Furthermore, BO (boron monoxide) exhibits an ML-estimated bulk modulus of 39 gigapascals.

Furthermore, SrZr4(PO4)6 exhibits an ML-estimated bulk modulus of 51 gigapascals.

Furthermore, Nb2Cu2O7 exhibits an ML-estimated bulk modulus of 130 gigapascals.